Neural-network predictions for known or invented materials (not calculations)

| formula | space group | system | method | remark | result |
|---|---|---|---|---|---|
| tetragonal CuZn<sub>2</sub>AlSe<sub>4</sub> | I-42m, No. 121 | point defect Ni<sub>Cu</sub> | ML-r2SCAN with HSE06 band edges | further charges may be stable | (1+/0) donor level above the valence band 0.84 eV |
| Nb3Ir on Ge(111) | - | - | ML-r2SCAN with HSE06 band edges | this method failed a lab check | n-type Schottky barrier 0.52 eV |
| monoclinic Rb<sub>3</sub>CeSb<sub>2</sub>Te<sub>6</sub> | C2/m, No. 12 | point defect v<sub>Sb</sub> | ML-HSE | further charges may be stable | (0/1-) acceptor level above the valence band 0.36 eV |
| orthorhombic Sc<sub>6</sub>Mn<sub>15</sub>NbZn<sub>6</sub> | Cmmm, No. 65 | - | ML-r²SCAN | - | heat of formation -0.11 eV/atom |
| VB<sub>2</sub>(10-11) [P6/mmm]/CuI(111)A [F-43m] stack, lattice match 3 | - | - | ML-r2SCAN+rVV10 | this method failed a lab check | work per unit area to separate the interface into two free surfaces 0.86 J m⁻² |
| amorphous SiTiO4 on GaSb | - | - | ML-r2SCAN with hybrid band edges | a learned potential made the glass; this method failed a lab check | E<sub>c</sub>(SiTiO<sub>4</sub>) - E<sub>c</sub>(GaSb) 1.59 eV |
| triclinic KTlZnB<sub>2</sub>O<sub>5</sub> | P-1, No. 2 | - | ML-HSE | - | estimated band-gap energy 4.68 eV |
| monoclinic LaCuSeS | P2<sub>1</sub>/c, No. 14 | - | ML-r²SCAN | - | estimated band-gap energy 1.10 eV |
| rhombohedral KNbS<sub>2</sub> | R3m, No. 160 | vacancy-mediated S self-diffusion, ion charge: -2, path: the easiest | ML-HSE06 on a learned potential's paths | - | barrier height for migration 1.39 eV |
| interface between LaRh<sub>2</sub> and InGaP<sub>2</sub>(110) | - | - | ML-r²SCAN | - | γ<sub>int</sub> -0.50 J m⁻² |
| (110)-oriented B2 Cu1 Ir5 Mg2 surface | P4/mbm, tetragonal | - | ML-r²SCAN | - | r²SCAN adsorption energy of CO -2.51 eV |
| triclinic BaTi<sub>6</sub>O<sub>13</sub> (barium hexatitanate) | P-1, No. 2 | - | ML-r²SCAN | - | static ε<sub>r</sub> 49.6 |